{"compound": "CaSi on InAs(110)", "method": "ML-r²SCAN", "interface energy [J/m²]": -0.59}
{"compound": "Mg3Sc on amorphous Al2O3", "method": "ML-r²SCAN", "remark": "a learned potential made the glass; this method failed a lab check", "effective work function [eV]": 3.39}
{"compound": "LaSiO₃F", "space_group": "C2/m, No. 12", "method": "ML-r2SCANh", "estimated band gap [eV]": 6.37}
{"compound": "RbTa₅Si₂I₄O₁₅", "space_group": "P1, No. 1", "system": "(001)-oriented surface", "method": "ML-r²SCAN", "surface energy [J/m2]": 0.14}
{"compound": "SrSc₂Te₄", "space_group": "Pnma, No. 62", "system": "tellurium vacancy (VTe)", "method": "ML-DD-RSH-CAM", "remark": "further charges may be stable", "transition level above valence band (+1/0) [eV]": 1.11}
{"compound": "BL V₂Te₃", "method": "ML-r2SCAN+rVV10", "remark": "this method failed a lab check", "work of separation [J/m²]": 0.343}
{"compound": "Ag6RuNi2Pd", "space_group": "R3", "method": "ML-r²SCAN", "plasma frequency [eV]": 3.97}
{"compound": "Ga₀.₇₅Al₀.₂₅P/Ga₀.₅₆₂₅In₀.₄₃₇₅As heterostructure (substrate: GaAs(110))", "method": "ML-HSE06+SOC", "remark": "this method failed a lab check", "electron barrier from the first layer into the second [eV]": -0.38}
{"compound": "Cs₃Bi₂Br₉", "space_group": "R3̄c, No. 167", "system": "(112̄3)-oriented surface", "method": "ML-r2SCAN+rVV10", "surface energy [J/m2]": 0.19}
{"compound": "amorphous P-Al-O (cation ratio P:Al = 79:21)", "method": "ML-r2SCAN with HSE06's shift", "remark": "a learned potential made the glass; this method failed a lab check", "estimated Tauc gap [eV]": 7.53}
{"compound": "Ca₇MgGe₁₆O₄₀", "space_group": "Cm, No. 8", "system": "(001)-oriented surface, from the bulk band edges", "method": "ML-r2SCAN+U", "ionization potential [eV]": 6.78}
{"compound": "Ca5MnI12", "space_group": "C2/m", "method": "ML-HSE06", "estimated band gap [eV]": 4.12}
{"compound": "Zr₂Al₅RuPb₂O₁₅", "space_group": "P1̄, No. 2", "method": "ML-r²SCAN", "static dielectric constant": 18.3}
{"compound": "KLi₆BiO₆", "space_group": "R3̄m, No. 166", "method": "ML-r²SCAN", "formation energy [eV/atom]": -1.81}
{"compound": "La₃Sb₅Te₁₂", "space_group": "R3m, No. 160", "system": "substitutional zirconium on the lanthanum site (ZrLa)", "method": "ML-r2SCAN with HSE06 band edges", "remark": "further charges may be stable", "transition level above valence band (0/-1) [eV]": 0.88}
{"compound": "Ge4TeSe3", "space_group": "Pmn21", "system": "P on Se's site", "method": "an ML model of the study of a defect (r2SCAN+rVV10, against HSE06's band edges)", "remark": "further charges may be stable", "defect's formation energy in mid-gap, under the growth that favours it [eV]": 0.17}